Estimates for ideal, clean interfaces

ML-estimated r²SCAN+rVV10 run on P21/m ZrTe3(001) on P3121 AlAsO4(01-12) (remark: this method failed a lab check: work of separation) finished: ideal work of separation (W_sep) = 0.45 J/m²
ML-estimated r²SCAN+rVV10 run on ζ-Fe2N-type W2C (111) deposited on TiO2 (100) (P4_2/mnm) (remark: this method failed a lab check: work of separation) finished: ideal work of separation (W_sep) = 1.94 J/m²
ML-estimated r²SCAN+rVV10 run on P6/mmm TiB2(0001) on P3121 IrGe4(0001) finished: ideal work of separation (W_sep) = 4.53 J/m²
ML-estimated r²SCAN+rVV10 run on cubic BaF2 (110) deposited on monoclinic PbTi3O7 (100) finished: ideal work of separation (W_sep) = 0.45 J/m²
ML-estimated r²SCAN+rVV10 run on Pm-3m HoRh(100) on Imma Zn2SnO4(010) [spinel (110)] (remark: this method failed a lab check: work of separation) finished: ideal work of separation (W_sep) = 3.99 J/m²
ML-estimated r²SCAN+rVV10 run on hexagonal TaB2 (10-11) deposited on tetragonal TaP (001) finished: ideal work of separation (W_sep) = 4.38 J/m²
ML-estimated r²SCAN+rVV10 run on trigonal MgI2 (0001) deposited on cubic InP (110) finished: ideal work of separation (W_sep) = 0.18 J/m²
ML-estimated r²SCAN+rVV10 run on face-centered cubic Pd (100) deposited on hexagonal Hf5Ge3 (10-10) finished: ideal work of separation (W_sep) = 5.47 J/m²
ML-estimated r²SCAN+rVV10 run on orthorhombic Ni2Si (101) deposited on TiSi2 (111) (Fddd) finished: ideal work of separation (W_sep) = 3.51 J/m²
ML-estimated r²SCAN+rVV10 run on tetragonal TaO2 (100) deposited on orthorhombic RuGa2 (111) (remark: this method failed a lab check: work of separation) finished: ideal work of separation (W_sep) = 1.68 J/m²
ML-estimated r²SCAN+rVV10 run on body-centered cubic Mo (110) deposited on trigonal Sc2C (10-10) finished: ideal work of separation (W_sep) = 2.89 J/m²
ML-estimated r²SCAN+rVV10 run on Pnma GeS(100) on Pbcn AlTaO4(001) finished: ideal work of separation (W_sep) = 0.39 J/m²
ML-estimated r²SCAN+rVV10 run on inverse perovskite Ti3InN (110) deposited on cubic pyrochlore Ca2Nb2O7 (110) (remark: this method failed a lab check: work of separation) finished: ideal work of separation (W_sep) = 2.17 J/m²
ML-estimated r²SCAN+rVV10 run on P63/mmc Mg(10-10) on P-3m1 SrZn2P2(0001) (remark: this method failed a lab check: work of separation) finished: ideal work of separation (W_sep) = 1.01 J/m²
ML-estimated r²SCAN+rVV10 run on orthorhombic Mo2C (010) deposited on cubic ZrN (100) finished: ideal work of separation (W_sep) = 3.04 J/m²
ML-estimated r²SCAN+rVV10 run on Au(001) on Hf-ended SrHfO3(010) (orthorhombic perovskite structure) (remark: this method failed a lab check: a work of adhesion's change between two substrates) finished: separation work = 1.06 J/m²
ML-estimated r²SCAN+rVV10 run on bct In (101) deposited on hexagonal Pd2Ge (10-10) finished: ideal work of separation (W_sep) = 2.12 J/m²
ML-estimated r²SCAN+rVV10 run on hexagonal Nb5N6 (10-12) deposited on monoclinic Ag2ZnSiO4 (010) (remark: this method failed a lab check: work of separation) finished: ideal work of separation (W_sep) = 2.11 J/m²
ML-estimated r²SCAN+rVV10 run on B1 LaBi (100) deposited on hexagonal BaNiO3 (11-20) (remark: this method failed a lab check: work of separation) finished: ideal work of separation (W_sep) = 1.61 J/m²
ML-estimated r²SCAN+rVV10 run on rhombohedral MoB2 (01-12) deposited on cubic YP (100) finished: ideal work of separation (W_sep) = 2.12 J/m²
ML-estimated r²SCAN+rVV10 run on hexagonal Ru (10-11) deposited on orthorhombic antiperovskite Ba3GeO (010) (remark: this method failed a lab check: work of separation) finished: ideal work of separation (W_sep) = 1.36 J/m²
ML-estimated r²SCAN+rVV10 run on Pm-3n Mo3Ge(110) on Pca21 ZrO2(100) (remark: this method failed a lab check: work of separation) finished: ideal work of separation (W_sep) = 2.19 J/m²
ML-estimated r²SCAN+rVV10 run on P6/mmm YSi2(10-11) on R-3m KPrS2(0001) (remark: this method failed a lab check: work of separation) finished: ideal work of separation (W_sep) = 0.28 J/m²
ML-estimated r²SCAN+rVV10 run on Pb (001)/ZnTiO3 (10−14) (remark: this method failed a lab check: a work of adhesion's change between two substrates) finished: separation work = 0.49 J/m²